# Values estimated by a neural network for known or invented materials

According to ML-HSE06 with spin–orbit coupling, In0.0625Ga0.9375As0.75Sb0.25/Si0.5Ge0.5 on GaAs(001) (remark: this method failed a lab check) has a VBO (In0.0625Ga0.9375As0.75Sb0.25 relative to Si0.5Ge0.5) of 0.19 eV.
According to ML-HSE06, hexagonal Tl2TiGe3O9 [P63/m] has a high-frequency relative permittivity of 4.01.
According to ML-HSE06 on a learned potential's paths, migration of the Se vacancy in monoclinic Ba2Ga2Se5 [C2/c] (ion charge: -2, path: the easiest) has a migration barrier of 0.76 eV.
At the ML-r2SCAN+rVV10 level, Sr3Ca3SbAs3 [P3121] shows a bulk elastic modulus of 39.7 GPa.
According to ML-r²SCAN, ZnS(001) contacted by CoAl has an interface energy E_int of 1.11 J m⁻².
According to ML-r²SCAN, the (100) surface of In2VO4(AsO4) [I-4m2] has an ionization potential (IP) of 8.11 eV.
At the ML-r2SCAN+rVV10 level, amorphous Te-Ge-As (34 at.% Ge and 31 at.% As, balance Te) (remark: a learned potential made the glass) shows an E of 29.6 GPa.
According to ML-r²SCAN, CaGaInSe4 [P4/nbm] has an electronic contribution to the dielectric constant from r2SCAN of 6.49.
According to an ML model of a dielectric-dependent hybrid with spin–orbit coupling, the SrHfO3/BaGeO3 heterojunction, pseudomorphic on La0.5Bi0.5Al0.75Sc0.25O3(001) (remark: this method failed a lab check) has a CBO (BaGeO3 relative to SrHfO3) of -3.83 eV.
At the ML model of a dielectric-dependent hybrid with spin–orbit coupling level, the PbHf0.25Ti0.75O3/LaGa0.5Y0.5O3 heterojunction, pseudomorphic on PbSnO3(001) (remark: this method failed a lab check) shows a CBO (LaGa0.5Y0.5O3 relative to PbHf0.25Ti0.75O3) of 3.17 eV.
According to ML-r²SCAN, Zr3Hf on amorphous ZrO2 (remark: a learned potential made the glass) has an unrelaxed work of adhesion of 4.24 J m⁻².
At the ML-r²SCAN level, Bi and O on each other's sites in Bi2O3 [P212121] (charge: 0) shows an antisite pair formation energy (nearby sites) of 4.81 eV.